Estimated by a model fitted to DFT

Formula & Theory & Remark & Work of separation [J/m²] \\
\hline
Pm-3m RuAl(100) on P42/m PdS(001) & ML-r2SCAN+rVV10 & this method failed a lab check: work of separation & 3.49 \\
calcium tungstate (112) [I4$_1$/a]/yttrium oxyfluoride (0001) [R-3m] stack & ML-r2SCAN+rVV10 & - & 0.88 \\
HfRu(110) [Pm-3m]/platinum digermanide (101) [Pnnm] stack & ML-r2SCAN+rVV10 & - & 3.44 \\
LuPd(100) [Pm-3m]/scandium trialuminide (111) [Pm-3m] stack & ML-r2SCAN+rVV10 & - & 2.89 \\
P63/mcm Hf5Si3(0001) on Fd-3m Si(111) & ML-r2SCAN+rVV10 & this method failed a lab check: work of separation & 3.42 \\
tantalum nitride (10-11) [P-62m]/TmIn$_3$(100) [Pm-3m] stack & ML-r2SCAN+rVV10 & - & 2.38 \\
thorium monoselenide (100) [Fm-3m]/cobalt monogermanide (001) [C2/m] stack & ML-r2SCAN+rVV10 & - & 2.84 \\
K(110) on MgF2(101) (rutile structure) & ML-r2SCAN+rVV10 & this method failed a lab check: a work of adhesion's change between two substrates & 0.35 \\
I41/a BaWO4(112) on Cmce KO(111) & ML-r2SCAN+rVV10 & - & 0.28 \\
tungsten(111) [Im-3m]/Ti$_3$InN(111) [Pm-3m] stack & ML-r2SCAN+rVV10 & - & 4.16 \\
lanthanum(001) on top of lanthanum aluminate (11−20) & ML-r2SCAN+rVV10 & this method failed a lab check: a work of adhesion's change between two substrates & 1.43 \\
titanium aluminide (110) [P4/mmm]/Pt$_2$Si$_3$(10-10) [P6$_3$/mmc] stack & ML-r2SCAN+rVV10 & - & 2.92 \\
TiIr$_3$(110) [Pm-3m]/lanthanum aluminate (11-20) [R-3c] stack & ML-r2SCAN+rVV10 & this method failed a lab check: work of separation & 2.21 \\
titanium(0001) [P6$_3$/mmc]/TbZn(110) [Pm-3m] stack & ML-r2SCAN+rVV10 & - & 3.1 \\
Pm-3m Sr3SnO(100) on P63/mmc Ta2AlC(0001) & ML-r2SCAN+rVV10 & - & 2.17 \\
Fm-3m Au(100) on Fm-3m ZrB12(110) & ML-r2SCAN+rVV10 & - & 2.95 \\